Estimates, from a fitted model

For each compound: ML-estimated lattice constant c [Å]; ML-estimated highest Γ-point phonon frequency [cm⁻¹]
CsAg7S2.4Te1.6 (P4/n): 5.69, 280
YCu₄.₃₉Zn₇.₆₁ (I4/mmm, #139): 7.77, 270
NdGe₃Mo (P6₃/mmc, #194): 5.87, 280
KSn₂As₃O₁₂ (R3̄, #148): 14.56, 990
InSbS₂O (P4/nmm, #129): 12.89, 540
Sr₂BaGe₂O₇ (P4̄2₁m, #113): 8.04, 830
Lu5In3O16As12 (P-62m): 8.52, 720
CdHg₀.₉₆Rh₀.₀₄S₄C₄N₄ (I4̄, #82): 7.26, 2100
BaCsHS₂ (I4/mmm, #139): 10.58, 1700
BaO7Ge2V (I4/m): 7.76, 970
Ba₀.₆₃Eu₀.₃₇Ge₃Pt (I4mm, #107): 12.19, 240
YB₂Ir₁.₄Rh₀.₆ (I4/mmm, #139): 9.50, 710
HfNbAlAs (P6₃/mmc, #194): 12.50, 370
Re₀.₇₄Os₀.₂₆ (P6₃/mmc, #194): 5.35, 170
Sc₀.₁₅Mn₂.₅₅Ga (I4/mmm, #139): 6.78, 300
GeZn₃N (I4/mcm, #140): 11.54, 460